Estimates from a network trained on simulations for real and hypothetical materials (not first-principles results)

- O15 Sr5 Ta4 [P-3m1]: ML-r2SCAN meta-GGA average LTC at 300 K excluding isotope scattering, from r2SCAN Boltzmann transport calculations 2.87 W m⁻¹ K⁻¹
- Al1 Fr1 O8 S2 [I213]: ML-r2SCAN meta-GGA (remark: without LO-TO splitting) highest-frequency Γ mode without LO–TO splitting 1259 1/cm
- Ta3Re3Sn [Fd-3m], (311) surface: ML-r2SCAN meta-GGA surface energy per unit area 2.62 J/m²
- tetragonal double perovskite strontium zinc tungstate: ML-r2SCAN meta-GGA (remark: without LO-TO splitting) highest-frequency Γ mode without LO–TO splitting 839 1/cm
- Ga3 Ir7 Nb21 Y2 [Pm-3n], neutral Va_Ir defect, Ir-rich growth conditions: ML-r2SCAN meta-GGA E_f 4.52 eV
- Er1 Rh3 Si2 [Imma]: ML-r2SCAN meta-GGA room-temperature resistivity 22.9 micro-ohm cm
- Cu1 Pd1 Sb2 Sr1 [P4/nmm]: ML-r2SCAN meta-GGA incompressibility 74 GPa
- Br8 Mg2 Sb4 Si1 [P3m1]: ML-r²SCAN+rVV10 me* 0.44 m₀
- As1 P1 S7 Zn2 [Cm]: ML-r²SCAN and HSE06 εs 8.9
- Bi1 Cs5 O16 W4 [C2/c], W_Bi defect, defect formation energy minimized over growth conditions: ML-r²SCAN with HSE06 band edges (remark: further charges may be stable) defect formation energy at mid-gap 1.16 eV
- B1 Co6 Pd3 [Cmmm]: ML-r2SCAN meta-GGA Drude plasma frequency 4.12 eV
- CsAgSe [P4/nmm], (001) surface: ML-r²SCAN+rVV10 ionization energy 1.79 eV
- Sc2Sb on GaP(001): ML-r2SCAN meta-GGA interface energy E_int -0.59 J/m²
- CdHgSn2P4 [I-4], Sb on Sn's site: ML-HSE06 hybrid DFT (remark: further charges may be stable) ε(1+/0) − Ev 0.83 eV
- β-Ga0.5Al1.5O3–β-Ga0.75Al1.25O3 heterointerface, strained to β-AlIn0.25Ga0.75O3 (−201): an ML model of a dielectric-dependent hybrid+SOC (remark: this method failed a lab check) CBM of the second layer relative to the first layer -0.18 eV
- MgAg4Al3 [C2/m]: ML-r2SCAN meta-GGA Drude plasma frequency 6.91 eV